Estimated by a model fitted to DFT

When the Fd-3m HfMo2 (111)/Immm Sr2PdO3 (001) interface is calculated with estimated r2SCAN+rVV10 (remark: this method failed a lab check: work of separation), the work of separation W_sep is 1.98 J/m².
When the P63/mmc Ti3Al (20-21)/Fddd BaAu2P4 (111) interface is calculated with estimated r2SCAN+rVV10 (remark: this method failed a lab check: work of separation), the work of separation W_sep is 2.42 J/m².